Estimates, from a fitted model

Table. ML-estimated average atomic volume [Å^3].
KTlCdPtSe5 is 26.9
Tl2MnSe2 is 27.6
NaLiSiLa3HO8 is 12.60
Tl2H6TeO10 is 10.75
Hg2NaCl5 is 26.5
Al16Ir7Ho6 is 17.43
Tm2CaO4 is 13.55
O2P6S is 21.0
SrPtF6 is 14.33
Ag2NiCd is 16.07
CuH7C5BrO2 is 10.83
CoCd(SCSi)4 is 16.35
AgCaSF is 17.26
SbSe4Y is 26.5
SnH10C4N4 is 10.67
C10H6BiI is 13.80
CaBa2SO6 is 14.04
LiYSe2 is 23.3
NbPRh is 14.03
BiH7C3OF is 10.70
In8Mn4Sc is 19.75
Pd2NiSr2 is 22.6
Li2Mn3S4O12 is 12.88
Re4Ca7O19 is 12.44
K3B2P3H2O13 is 12.27
PtBa3C2O9 is 14.85
Cs6InSe4Cl is 40.6
CdH8Pb2C4Cl2O4 is 13.26
Ru2FeAl is 13.31
NbAsRh is 15.14
KS3Co2 is 21.0
SnAl2Br6O is 30.9